Estimated by a model fitted to DFT

When a film of YPd3(111) [Pm-3m] on NiSi2(111) [Fm-3m] is calculated with ML-estimated r²SCAN+rVV10, the work of separation W_sep is 2.95 J/m^2.